Estimated by a model fitted to DFT

Within ML-estimated HSE06 hybrid DFT, a H_{i}-Sr_{Ga} pair in InGaZnO4 (space group P2/m) (ordered mixed crystal) is found to have a pairing energy (positive if bound) for neutral pair from neutral constituents of 3.02 eV.

Within surrogate HSE06 hybrid DFT, a Pt_{Si}-Pd_{Si} pair in 4H-SiC (space group P6_3mc) is found to have a pairing energy (positive if bound) for (Pd_{Si}–Pt_{Si})[-] from Pd_{Si}[-] + Pt_{Si}[0] of 0.44 eV.

Ag on Ca's site next to interstitial Cl in CaF2 (space group Fm-3m) was studied in ML-HSE06 hybrid DFT, where its pairing energy (positive if bound) for (Ag_{Ca}–Cl_{i})[+] from Ag_{Ca}[0] + Cl_{i}[+] equals 0.88 eV.

An As_{Si}-As_{O} pair in alpha-quartz SiO2 was studied in ML-estimated HSE06 hybrid DFT, where its pairing energy (positive if bound) for neutral pair from neutral constituents equals 3.78 eV.